Cd (0001)/quartz-type SiO2 (0001) interface by ML-r²SCAN+rVV10 (remark: this method failed a lab check) -> work of interfacial separation per unit area 0.26 J m⁻²
Pd-Pt-Cu compound PdPt2Cu2 (space group No. 65), (0 4 1) surface by ML-RPBE -> CH3 adsorption energy (RPBE) 0.77 eV
Ta-La compound Ta5La (space group No. 12) by ML-r2SCAN -> plasma frequency 4.29 eV
Zr (0001)/Ta2O5 (100) interface by ML-r²SCAN+rVV10 with HSE06 band edges -> Schottky barrier height for electrons 0.73 eV
Si0.6875Ge0.21875Sn0.09375/Si0.09375Ge0.90625 on Si0.75Ge0.25(110) by ML-HSE06 + spin-orbit coupling (remark: this method failed a lab check) -> conduction band step from Si0.6875Ge0.21875Sn0.09375 to Si0.09375Ge0.90625 0.26 eV
ScN (space group P63mc), interstitial Sc, in the growth that favours it most by ML-r²SCAN with HSE06 band edges (remark: further charges may be stable) -> defect formation energy with E_F halfway between the VBM and CBM 1.92 eV
Ti2Ga3/diamond (001) by ML-r²SCAN with HSE06 band edges (remark: this method failed a lab check) -> Schottky barrier height for electrons 3.82 eV
Sc-Mg-In compound Sc3Mg3In2 (space group No. 6) by ML-r2SCAN -> modulus of rigidity 32.1 GPa
crystalline TiZr on amorphous HfO2 with 2 O/nm² between them by ML-r2SCAN (remark: a learned potential made the glass) -> unrelaxed interfacial separation energy per unit area 4.06 J m⁻²
a-La-Te-O (cation ratio La:Te = 55:45) by ML-r²SCAN with HSE06's shift (remark: a learned potential made the glass; this method failed a lab check) -> predicted Tauc gap 3.81 eV
SnIF (2 1 0) (space group No. 62) by ML-r2SCAN -> surface formation energy 0.10 J m⁻²
Nd-Ru-Mn compound Nd2Ru3Mn (space group No. 166), (10-17) surface by ML-r2SCAN -> electron work function 3.10 eV
Ga-Cu-Ag-Ru compound Ga14Cu6Ag7Ru3 (space group No. 160) by ML-r2SCAN -> plasma frequency 4.15 eV
perovskite GdScO3 (100) covered by cubic HfO2 (111) by ML-r²SCAN+rVV10 with HSE06 band edges (remark: 4f levels left out) -> valence band step from GdScO3 to HfO2 0.30 eV
Ba-Sr-Ca-Ag compound BaSr2CaAg (space group No. 123), (1 1 0) surface by ML-r2SCAN -> electron work function 2.52 eV
TiNi4As2 (titanium nickel arsenide) (space group No. 136) by ML-r2SCAN -> modulus of rigidity 61 GPa
CuSO4 (space group C2/c), (11-1) surface, from the bulk band edges by ML-r2SCAN -> valence band maximum below the vacuum level 7.78 eV
a-Si27.4Sr12.3O47.1N13.3 by an ML model of a learned potential -> specific mass 3.21 g/cm³
SrPtO3 (strontium platinum oxide) (space group No. 63), (0 1 0) surface, from the bulk band edges by ML-HSE06 -> valence band maximum below the vacuum level 3.36 eV
Zr-In compound Zr8In (space group No. 139), (1 1 2) surface by ML-PBEsol -> electron work function 3.79 eV
GaSiO3 (space group No. 88) by ML-r2SCAN -> formation energy -2.40 eV atom⁻¹
NaLi2YAs2 (sodium lithium yttrium arsenide) (space group No. 59), (1 2 2) surface, from the bulk band edges by ML-r2SCAN -> valence band maximum below the vacuum level 3.60 eV
Ir (111)/BaSO4 (001) interface by ML-r²SCAN+rVV10 with HSE06 band edges -> Schottky barrier height for electrons 4.75 eV
Ta3Re/a-SiO2 interface by ML-r2SCAN (remark: a learned potential made the glass; this method failed a lab check) -> effective work function of the metal on the dielectric 4.01 eV
a-Al-Zr-P-Ti-O (cation ratio Al:Zr:P:Ti = 58:17:14:11) by ML-r²SCAN+rVV10 (remark: a learned potential made the glass) -> formation energy E_f -3.19 eV atom⁻¹
Ba3ZrO5 (space group P-6) by ML-r2SCAN (remark: without LO-TO splitting) -> highest phonon wavenumber at q = 0 (without LO–TO splitting) 655 1/cm
ordered Cd0.125Zn0.875Te (1 1 0) (space group No. 216) by ML-RPBE -> H adsorption energy (RPBE) 1.51 eV
Tl2ReF7 (space group C2/c) by ML-r2SCAN -> effective mass of holes 17.2 m₀
amorphous Si92B4Li4 oxynitride with 35% N by ML-r²SCAN+rVV10 (remark: a learned potential made the glass) -> gravimetric density 2.52 g/cm³
monolayer TiS3 on In(101) by ML-r²SCAN+rVV10 with HSE06 band edges (remark: this method failed a lab check) -> Schottky barrier height for electrons 0.18 eV
MoNi3/InP (110) by ML-r²SCAN with HSE06 band edges (remark: this method failed a lab check) -> Schottky barrier height for electrons 0.30 eV
cubic Ag2O (110) covered by cubic InSb (110) by ML-r²SCAN+rVV10 with HSE06 band edges -> valence band step from Ag2O to InSb 0.89 eV